Machine-learning estimates, not calculations

* AgIn5Se8 (001)/Ba2CaWO6 (001) stack: ML-estimated r²SCAN+rVV10 work of separation 0.64 J/m²
* ZrH2 (101)/Bi2O2Se (101) stack: ML-estimated r²SCAN+rVV10 (remark: this method failed a lab check: work of separation) work of separation 0.93 J/m²
* RuO2 (101)/NbB (010) stack: ML-estimated r²SCAN+rVV10 work of separation 4.62 J/m²
* Ba2Nb5O9 (001)/Yb (100) stack: ML-estimated r²SCAN+rVV10 work of separation 1.88 J/m²
* TmAu (110)/triclinic HfZrO4 (001) [baddeleyite (001)] stack: ML-estimated r²SCAN+rVV10 (remark: this method failed a lab check: work of separation) work of separation 2.01 J/m²
* CoSi2 (111)/NiGe (001) stack: ML-estimated r²SCAN+rVV10 work of separation 2.3 J/m²
* Ta2Ni (110)/GaSb (110) stack: ML-estimated r²SCAN+rVV10 (remark: this method failed a lab check: work of separation) work of separation 2.85 J/m²
* Cmce CoGe2(110) on R-3m Y2C(10-14): ML-estimated r²SCAN+rVV10 work of separation 2.59 J/m²
* Ba3SnO (100)/Re (0001) stack: ML-estimated r²SCAN+rVV10 work of separation 2.19 J/m²
* ZrSe2 (0001)/Rb2Te (111) stack: ML-estimated r²SCAN+rVV10 work of separation 0.26 J/m²
* I41md NbAs(001) on P42/mnm Bi2MgO6(100): ML-estimated r²SCAN+rVV10 (remark: this method failed a lab check: work of separation) work of separation 5.45 J/m²
* PtTe (0001)/Cu2CdSiSe4 (010) stack: ML-estimated r²SCAN+rVV10 (remark: this method failed a lab check: work of separation) work of separation 0.45 J/m²
* R3m NiS(02-21) on P212121 Ag2SiO3(001): ML-estimated r²SCAN+rVV10 (remark: this method failed a lab check: work of separation) work of separation 0.99 J/m²
* Cr2AlC (0001)/Ag2SO4 (001) stack: ML-estimated r²SCAN+rVV10 (remark: this method failed a lab check: work of separation) work of separation 2.33 J/m²
* P4/mmm CuAu(110) on P4/mmm TiAl(001): ML-estimated r²SCAN+rVV10 work of separation 3.92 J/m²
* Os (0001)/ThNi2 (0001) stack: ML-estimated r²SCAN+rVV10 work of separation 4.62 J/m²